Estimates for ideal, clean interfaces

surrogate r²SCAN+rVV10 gives Pm-3m HfRu(100) on P63mc PbI2(0001) [4H polytype] (remark: this method failed a lab check: work of separation) a W_sep of 1.22 J/m^2.
surrogate r²SCAN+rVV10 gives Cu(111) on top of SrTl(111) a W_sep of 1.92 J/m^2.
surrogate r²SCAN+rVV10 gives ZrS(001) on top of AlSb(110) (remark: this method failed a lab check: work of separation) a W_sep of 0.38 J/m^2.
surrogate r²SCAN+rVV10 predicts that I41md NbAs(001) on Pm-3m ScPt3(100) has a W_sep of 4.42 J/m^2.
surrogate r²SCAN+rVV10 gives Sr3SnO(100) on top of YSi(001) a W_sep of 1.39 J/m^2.
surrogate r²SCAN+rVV10 predicts that Ni3Sn4(100) on top of SrPd2(100) has a W_sep of 2.25 J/m^2.
surrogate r²SCAN+rVV10 gives CdSiAs2(110) on top of AlAs(110) a W_sep of 1.63 J/m^2.
surrogate r²SCAN+rVV10 gives RuAl(110) on top of K2PtCl6(110) (remark: this method failed a lab check: work of separation) a W_sep of 0.83 J/m^2.
surrogate r²SCAN+rVV10 gives Ba(110) on Y2Si2O7(110) (thortveitite structure) (remark: this method failed a lab check: a work of adhesion's change between two substrates) a W_sep of 0.81 J/m^2.
surrogate r²SCAN+rVV10 predicts that Cu3Au(111) on top of Ru(10-11) has a W_sep of 3.77 J/m^2.
surrogate r²SCAN+rVV10 gives TiAl(110) on top of AuSn(10-10) a W_sep of 2.25 J/m^2.
surrogate r²SCAN+rVV10 predicts that Ta2N(10-10) on top of NiSi(001) has a W_sep of 3.96 J/m^2.
surrogate r²SCAN+rVV10 predicts that Ta4AlC3(0001) on top of Ga4GeO8(201) (remark: this method failed a lab check: work of separation) has a W_sep of 3.24 J/m^2.
surrogate r²SCAN+rVV10 gives ZrSe3(001) on top of MgF2(110) a W_sep of 0.22 J/m^2.
surrogate r²SCAN+rVV10 gives TaGe2(0001) on top of CsS(010) (remark: this method failed a lab check: work of separation) a W_sep of 0.99 J/m^2.
surrogate r²SCAN+rVV10 predicts that Pt3Sn(111) in contact with β-gallia-structured Al2O3(100) (remark: this method failed a lab check: a work of adhesion's change between two substrates) has a W_sep of 0.6 J/m^2.
surrogate r²SCAN+rVV10 predicts that Mo2GaC(10-10) on top of Li2Te(110) (remark: this method failed a lab check: work of separation) has a W_sep of 0.82 J/m^2.
surrogate r²SCAN+rVV10 gives TiSb2(112) on top of Rh2P(110) a W_sep of 2.57 J/m^2.
surrogate r²SCAN+rVV10 gives Ag2F(10-10) on top of Mo2N(101) a W_sep of 2.88 J/m^2.
surrogate r²SCAN+rVV10 predicts that MgAg(110) on top of Ta2B(101) has a W_sep of 2.77 J/m^2.
surrogate r²SCAN+rVV10 gives Ta2N(11-2-1) on top of V3B2(100) a W_sep of 5.43 J/m^2.
surrogate r²SCAN+rVV10 gives Pd(111) on top of MgTe2(100) (remark: this method failed a lab check: work of separation) a W_sep of 1.87 J/m^2.
surrogate r²SCAN+rVV10 predicts that TiTc(110) on top of NiAs(10-10) has a W_sep of 3.26 J/m^2.
surrogate r²SCAN+rVV10 gives RbHoS2(0001) on top of GaP(111)B a W_sep of 0.53 J/m^2.
surrogate r²SCAN+rVV10 gives ScRh3(110) on top of NaInSe2(01-12) (remark: this method failed a lab check: work of separation) a W_sep of 2 J/m^2.
surrogate r²SCAN+rVV10 predicts that Be(10-11) on top of bcc W(110) has a W_sep of 4.79 J/m^2.
surrogate r²SCAN+rVV10 predicts that Sn(110) on top of MgF2(110) (remark: this method failed a lab check: work of separation) has a W_sep of 0.38 J/m^2.
surrogate r²SCAN+rVV10 predicts that R-3m LiPb(01-12) on P-3m1 La2O2Se(0001) (remark: this method failed a lab check: work of separation) has a W_sep of 0.8 J/m^2.
surrogate r²SCAN+rVV10 gives BP(111)B on top of CuScO2(10-10) a W_sep of 1.15 J/m^2.
surrogate r²SCAN+rVV10 predicts that BAs(110) on top of CuInO2(11-20) has a W_sep of 2.09 J/m^2.
surrogate r²SCAN+rVV10 predicts that Fm-3m ThN(111) on 4H SiC(0001)A (remark: this method failed a lab check: work of separation) has a W_sep of 4.45 J/m^2.
surrogate r²SCAN+rVV10 gives Pt2Si(101) on top of LaOS(111) (remark: this method failed a lab check: work of separation) a W_sep of 1.02 J/m^2.